rhodium (111) contact to monolayer palladium diselenide by ML-r2SCAN+rVV10 with HSE06 band edges (remark: this method failed a lab check) -> electron barrier height 1.0 eV
V3Ge on Si(111), with segregated O by ML-r2SCAN with HSE06 band edges (remark: this method failed a lab check) -> electron barrier height 0.4 eV